Values estimated by a neural network for materials that may not exist:

Calculations on the Fe (100)–GaTe monolayer interface with ML-r²SCAN+rVV10 yield a unrelaxed work of separation of 1.55 J/m².